Estimated by a model fitted to DFT

film of Nb$_3$Au(100) on ZnIn$_2$Se$_4$(100) by ML-predicted r2SCAN+rVV10 (remark: this method failed a lab check: work of separation) => work of interfacial separation 2.3 J/m^2
film of In(110) on RuO$_2$(100) by ML-predicted r2SCAN+rVV10 => work of interfacial separation 1.65 J/m^2